crystal  space group  system  theory  remark  result
CrZn/amorphous alumina  -  -  ML-r2SCAN  a learned potential made the glass; this method failed a lab check  effective work function 3.88 eV
Ca3Ge2P4  P21/c  Sb on P's site, in the growth that favours it most  ML-r2SCAN with HSE06 band edges  further charges may be stable  formation energy with Fermi level in mid gap 0.30 eV
mercury oxide Hg$_{2}$O  #63  at 300 K  ML-r2SCAN  -  isotopically pure lattice thermal conductivity 1.48 W/(m K)
intermetallic LuNi$_{4}$Cd  #216  Ni–Cd exchange defect, charge: 0  ML-r2SCAN  -  energy to exchange two nearby atoms 0.75 eV
amorphous Sn14Ge6Ga80  -  -  ML-r2SCAN+rVV10  a learned potential made the glass  formation energy 0.15 eV/atom
potassium yttrium molybdenum oxide KYMo$_{2}$O$_{8}$  #60  -  ML-r2SCAN  without LO-TO splitting  highest zone-center phonon 977 cm-1
amorphous Nb$_{0.7}$Si$_{0.3}$O$_{2.35}$/3C-SiC stack  -  -  ML-r2SCAN with hybrid band edges  a learned potential made the glass; this method failed a lab check  electron barrier 0.98 eV
erbium antimonide on top of 4H-SiC(0001)  -  -  ML-r2SCAN with HSE06 band edges  this method failed a lab check; 4f levels left out  electron barrier 1.46 eV
NbPtSi on top of indium arsenide (110)  -  -  ML-r2SCAN  -  interface energy 1.20 J/m²
Al$_{0.8125}$In$_{0.1875}$As/Ga$_{0.9375}$In$_{0.0625}$Sb heterojunction, strained to InAs$_{0.75}$P$_{0.25}$ (001)  -  -  ML-HSE06 + SOC  this method failed a lab check  hole barrier from the first layer into the second -0.95 eV
intermetallic Mn$_{5}$Ru$_{6}$Ga  #65  -  ML-r2SCAN  -  plasma frequency 3.61 eV
Pd  -  dilute Zn dopant  ML-r2SCAN  -  heat of solution from its element -1.49 eV